Fm-3m YH2(111) on P63/m Si3N4(10-10); ML-r2SCAN+rVV10 with HSE06 band edges (remark: this method failed a lab check); electron barrier: 3.21 eV